Neural-network predictions for materials that may not exist.

Task: estimate the ML-HSE06 hybrid DFT result for P on Si's site in Ti2SiO6 [I-4] (remark: further charges may be stable).
Answer: (+/0) charge transition level below the CBM 0.95 eV

Task: estimate the ML-HSE06 hybrid DFT result for S on P's site in BaZrP2 [P4/nmm] (remark: further charges may be stable).
Answer: (+/0) charge transition level below the CBM 0.01 eV